Estimates, from a fitted model

# ML-estimated highest Γ-point phonon frequency [cm^-1]; ML-estimated elastic modulus E [GPa]
DySbO4, 771 180
OS2N2, 1489 16.9
NaYbTe2, 147 43.3
Cs2CoS2, 383 24.5
Li2Sr(TeO4)2, 803 132
Si0.9Al0.1O1.972H0.016, 1236 111
CuSb0.06Bi0.94S2, 322 62
CrAg(AsS3)2, 450 41.7
Fe1.98Ti0.02O3, 644 219
RbGd6NbGe9O30, 920 110
Mg3CrN4, 859 157
Dy0.92Sm0.08TaF8, 741 64
NaLa(CrO4)2, 936 65
Eu2ZnO4, 582 143
CsGaSiO4, 1032 67
As2F12Zn, 804 27.4
Ba2ZnC2O7, 1418 73
MgO3Te (No. 62), 740 125
GaSiSe, 439 61
CrAsOs, 338 253
Sr(MgGe)2, 282 87
K2Ir0.25Re0.75F6, 640 36.2
Rb5GeAs3, 270 20.4
NdCuPO, 441 142
N6Br4Se2, 1267 16.6
Mg0.7Cu0.3MoO4, 968 92
Li2CrO2Cl4, 906 17.6
Br3Tl (No. 176), 211 14.5
NiWF6, 642 55
HoCoSiO5, 1005 194
MgGaAsO5, 983 131
Na0.9K0.1, 167 5.0